Mg3Mn2Al18 in Fd-3m; ML-DFT-r2SCAN; cohesion energy 3.37 eV/atom
calcium beryllium lanthanum oxide (CaBeLa4O8) in P2_1, no. 4; ML-DFT-r2SCAN; cohesion energy 6.63 eV/atom
Sc6FeCl10 in P-1; ML-r²SCAN+rVV10; cohesion energy 4.57 eV/atom
dysprosium strontium aluminum silicide (DySrAl3Si2) in Cm, no. 8; ML-DFT-r2SCAN; cohesion energy 4.16 eV/atom